In Lu₃Si₂, ML-estimated Youngs modulus is 156 GPa.